According to ML-r2SCAN meta-GGA, an isolated Sb solute atom in Mo has a solution energy relative to the elemental solute of 0.73 eV. According to ML-r²SCAN+rVV10, a film of K(110) on W2C(101) (remark: this method failed a lab check) has an ideal work of separation of 1.23 J m⁻². At the ML-r2SCAN meta-GGA level, ZrAl3O8 in Immm shows a heat of formation of -2.82 eV/atom. According to an ML model of a learned potential, amorphous As67Ti33 oxynitride with 29% N has a density of 4.22 g/cm³. At the ML-r²SCAN with HSE06 band edges level, a vacant O site in Bi6Cd3Mg3TeO24 in P-1 (at the chemical potential limit most favorable to the defect) (remark: further charges may be stable) shows a formation energy with the Fermi level at midgap of 0.14 eV. According to ML-DFT (PBEsol), SrGe2 in I41/amd has a ρ(300 K) of 68 μΩ cm. According to ML-r2SCAN meta-GGA, the (0001) face of Pa3Se4 in P63/m has a work function φ of 3.63 eV. At the ML-r²SCAN+rVV10 level, the (110) face of Si4P3H4N in P2221 shows a valence band maximum below the vacuum level of 5.75 eV. At the ML-r2SCAN meta-GGA level, TaSi2 on Ga2AsSb(110) shows a γ_int of 1.48 J m⁻². According to ML-r2SCAN meta-GGA, amorphous Sn53Al47 oxide (remark: a learned potential made the glass) has a static relative permittivity εr of 12.2. At the ML-r2SCAN meta-GGA level, a neutral vacant Sc site in RhSc4O6 in R-3c (in the scandium-rich limit) shows a defect formation enthalpy ΔHf of 3.53 eV. According to ML-HSE06 hybrid DFT, Ca3Ge2O7 in Ima2 has an electronic dielectric constant of 3.32. At the ML-r2SCAN meta-GGA level, Rb3GeF7 in P4/mbm shows a CBM effective mass of 0.60 mₑ. At the ML-r2SCAN meta-GGA level, the (10-10) surface of Nb7Ru6B8 in P6/m shows a work function φ of 4.28 eV. At the ML-r²SCAN with hybrid band edges level, Sc0.8Al0.2O1.5 on 1L MoTe2 (remark: a learned potential made the glass; this method failed a lab check) shows a conduction band offset (Sc0.8Al0.2O1.5 relative to MoTe2) of 2.26 eV. According to ML-r2SCAN meta-GGA, Ag2Zn in I4/mmm has an unscreened plasma frequency of 9.10 eV. At the ML-r2SCAN meta-GGA level, Pd2AlZr2Mg2 in R3m shows a predicted Eg of 0.00 eV. According to ML-r²SCAN+rVV10, Sb3InTe6 in R3m (for T = 300 K) has a monoisotopic lattice thermal conductivity of 0.88 W/m·K. According to ML-r2SCAN meta-GGA, Te3Se4 in C2/m has an unscreened plasma frequency of 3.37 eV. At the ML-r²SCAN+U level, the (111) face of usovite-type V2CuCaBa2F14 (from the bulk band edges) shows a valence band maximum below the vacuum level of 5.71 eV. At the ML-r²SCAN+U level, Mg5CuO6 in C2/m shows a CBM effective mass of 11.7 mₑ. At the ML-r²SCAN+rVV10 level, Pt3Sn(111)/delafossite-structured PdCoO2(01−11) (remark: this method failed a lab check) shows an ideal work of separation of 2.08 J m⁻². According to ML-r2SCAN meta-GGA, amorphous silicon aluminum tantalum oxide (Al/(Si+Al+Ta) = 0.08, Ta/(Si+Al+Ta) = 0.06) (remark: a learned potential made the glass) has a predicted band gap (tail states included) of 4.39 eV. At the ML-r²SCAN with HSE06 band edges level, a vanadium substitutional on Ge in CdGeAsP in I212121 (remark: further charges may be stable) shows a (+1/0) CTL above the VBM of 0.15 eV.